* Cu₃Co₉Y₈P₁₆ [P3̄m1]: ML-r²SCAN bulk modulus K 135 GPa
* Co₇₈B₁₂Nb₅Hf₅ glass: ML-r²SCAN (remark: a learned potential made the glass) material density 9.18 g/cm^3